Compound & Symmetry & Case & Method & Result \\
\hline
C$_{8}$H$_{14}$N$_{4}$O & P$\bar{1}$, triclinic & - & ML-r2SCAN & C$_{33}$ 25 GPa \\
Y$_{3}$Zn$_{8}$SnBiPd$_{8}$ & R$\bar{3}$, rhombohedral & - & ML-r2SCAN & volume-specific absorption cross-section σ$_{abs}$/V of a small sphere in H₂O (700–1350 nm) 4.69 μm²/μm³ \\
Pu$_{2}$Nb$_{15}$AuO$_{22}$ & Pmmn, orthorhombic & - & ML-r2SCAN & volume-specific absorption cross-section σ$_{abs}$/V of a small sphere in H₂O (400–700 nm) 14.0 μm²/μm³ \\
Sc$_{2}$AgGa$_{2}$ & C2/m, monoclinic & - & ML-r2SCAN & energy of the lowest plasmon mode 13.4 eV \\
BaAlZnGe$_{2}$ & I$\bar{4}$m2, tetragonal & - & ML-r2SCAN & mass density 5.49 g cm⁻³ \\
SrMn2InGaO8 & C2 & at 300 K & ML-r2SCAN & phononic thermal diffusivity 2.49 mm²/s \\
ErTaO$_{4}$ & P2/c, monoclinic & absolute temperature 300 K & ML-r2SCAN & median heat-carrier speed 2.67 km/s \\
LaSeS & C2, monoclinic & - & ML-r2SCAN & highest electromechanical coupling k² in the thickness-shear mode 1.6 % \\
Pb$_{3}$S$_{2}$Cl$_{2}$ & C2/m, monoclinic & - & ML-r2SCAN & universal anisotropy index A^U 2.36 \\
Li2TiN2 & P-3m1 & at 300 K & ML-r2SCAN & 4ph percentage of the scattering rate of heat-carrying modes 14.3 \\
ZrBi$_{3}$N$_{3}$O$_{14}$ & P2/c, monoclinic & - & ML-r2SCAN shifted to the HSE06 gap & Abbe number V$_{d}$ 26.0 \\
CaCuSi$_{10}$Sn$_{2}$Os$_{2}$ & Ibam, orthorhombic & - & ML-r2SCAN & reflectivity (550 nm) 50.4 % \\